Machine-learning estimates, not calculations

crystal; case; functional; remark; result
4H-SiC; Ge occupying one C site immediately neighbouring the K_Si substitutional defect; estimated HSE06; -; binding energy (positive if they attract) (Ge_C(0) + K_Si(0) → Ge_C–K_Si(0)) 1.05 eV
theta-alumina; complex formed by a Br-on-O substitution and a vanadium interstitial defect; ML-HSE06 hybrid DFT; shallow levels aren't counted; transition level above valence band (+3/+2) 2.87 eV
monoclinic HfO2; Be_i interstitial beside a W atom occupying a Hf site; ML-HSE06; shallow levels aren't counted; (-1/-2) level measured from the valence band maximum 5.23 eV
α-quartz SiO2; nearest-neighbor pair of a Re atom occupying a Si site and Ga on the Si site; ML-HSE06; -; complex binding energy, Ga_Si(0) + Re_Si(+2) → Ga_Si–Re_Si(+2) 1.98 eV